Rough figures, taken from calculations and perturbed at random

zinc-blende InP (F-43m), first-neighbour pair formed by O occupying one P site and the Zn_In substitutional defect / approximate HSE06 / energy lowering upon pairing, O_P(+1) + Zn_In(-1) → O_P–Zn_In(0): 0.81 eV
baddeleyite (ZrO2), N_O substitutional defect immediately neighbouring Hf at a site normally held by Zr / approximate HSE06 / binding energy (positive if they attract) (Hf_Zr(0) + N_O(-1) → Hf_Zr–N_O(-1)): -0.32 eV
BN (F-43m), single B vacancy paired with the C-on-B substitution at nearest-neighbour distance / approximate HSE06 (remark: v_B(-3) may not be converged) / binding energy (positive if they attract) (C_B(+1) + v_B(-3) → C_B–v_B(-2)): 2.54 eV
silicon, Au_Si-H_i pair / approximate HSE06 / binding energy in the neutral charge state: 1.31 eV
HfO2 (Pca21), O_i defect as a nearest neighbour of an interstitial H atom / approximate HSE06 (remark: the host may rearrange around O_i(+2)) / Fermi-level-dependent binding energy at the host's own trapped hole's level: -1.29 eV
In2O3 (Ia-3), Co migration by the interstitial mechanism, bixbyite, charge +2, unpaired electrons: 3 / approximate HSE06 / migration enthalpy (in all three dimensions): 1.08 eV
germanium, B_Ge-V_Ge pair [-1] / approximate r2SCAN (remark: At the lowest form or the saddle a carrier is only weakly bound, and spreads over much of the supercell) / migration barrier (in all three dimensions): 2.26 eV
α-quartz SiO2 (P3221), nearest-neighbour pair of a single P atom replacing Si and C on the O sublattice / approximate HSE06 (remark: C_O–P_Si(-1) is lower with its parts further apart) / pair binding energy (C_O(-2) + P_Si(+1) → C_O–P_Si(-1)): 3.19 eV